* orthorhombic Ag$_{3}$Sn (001)/cubic ZrOS (110): ML-r2SCAN+rVV10 (remark: this method failed a lab check) work of separation 0.75 J/m²
* ScCu2Ga on Ga2AsP(110): ML-r2SCAN with HSE06 band edges (remark: this method failed a lab check) electron barrier 0.85 eV
* La$_{5}$Ru$_{3}$Ga$_{2}$ [I2$_{1}$3, #199]: ML-r²SCAN bulk modulus 71 GPa
* HfTiVP4Pd4 [R3m]: ML-HSE estimated band gap 0.00 eV
* monolayer α-In2Se3 (tetrahedral In down) on Ni(111): ML-r2SCAN+rVV10 unrelaxed work of separation 1.28 J/m²
* amorphous As$_{19}$Si$_{6}$Se$_{60}$Te$_{15}$: ML-r2SCAN+D3 (remark: a learned potential made the glass) formation energy -0.04 eV/atom
* Sr$_{2}$ZnTeO$_{6}$ [Fm$\bar{3}$m, #225]: ML-r2SCANh static permittivity 18.3
* Al (111) coating on NbSi$_{2}$ (0001) (C40 type): ML-r2SCAN+rVV10 (remark: this method failed a lab check) work of separation 3.01 J/m²
* amorphous H37Si23P24Mg16 at 2.202 g/cm³: ML-r2SCAN+rVV10 (remark: a learned potential made the glass) Young's modulus 69 GPa
* amorphous SiO$_{2}$/HfO$_{2}$ with a mixed-oxide dipole layer (75% Ca, 25% Pm): ML-r²SCAN (remark: a learned potential made the glass; this method failed a lab check; the HfO2 is largely crystalline) threshold shift -0.805 V
* rhombohedral RbTbS$_{2}$ (10$\bar{1}$4) deposited on trigonal CaMg$_{2}$As$_{2}$ (0001): ML-r2SCAN+rVV10 with HSE06 band edges (remark: 4f levels left out) valence offset (film less substrate) -1.81 eV
* Mg4Te3S [R3m]: ML-r2SCAN+rVV10 mean lattice thermal conductivity with one isotope of each element at 300 K by the Boltzmann equation in r2SCAN 8.0 W/(m K)